Estimated by a model fitted to DFT

InGaZnO4 (P2/m), Ag on In's site next to Si on Ga's site, an ordered alloy / surrogate HSE06 / stabilization energy of the pair in Ag_In(0) + Si_Ga(+1) → Ag_In–Si_Ga(+1) 0.25 eV
wurtzite BeO (P63mc), complex of the Mg_Be substitutional defect and La occupying one Be site at nearest-neighbour separation / surrogate HSE06 / complex binding energy, La_Be(+1) + Mg_Be(+1) → La_Be–Mg_Be(+2) 0.24 eV
alpha-quartz SiO2, S_O substitution next to an extra, interstitial N atom / ML-predicted HSE06 / binding energy (positive if they attract) (S_O(0) + N_i(+1) → S_O–N_i(+1)) 1.45 eV
zinc-blende SiC, Co_Si-V_Si complex / estimated HSE06 / binding energy of the neutral pair 0.66 eV
zinc-blende GaAs, Se-on-As substitution and one Si atom in place of a host As atom side by side / estimated HSE06 / binding energy (positive if they attract) (Se_As(+1) + Si_As(-1) → Se_As–Si_As(0)) 0.28 eV
monoclinic HfO2, one O atom in an interstitial position directly beside a single Lu atom replacing Hf / estimated HSE06 / binding energy of the complex formed via Lu_Hf(-1) + O_i(0) → Lu_Hf–O_i(-1) 0.3 eV
wurtzite AlN, substitutional La on the Al site as a nearest neighbour of a single Ag atom replacing Al / ML-HSE06 / binding energy, neutral complex from neutral partners 0.49 eV
HfZrO4 (Pc), first-neighbour pair formed by Sc at a site normally held by Zr and an extra Cr atom between lattice sites, an ordered alloy / estimated HSE06 / charge-neutral pair binding energy 3.48 eV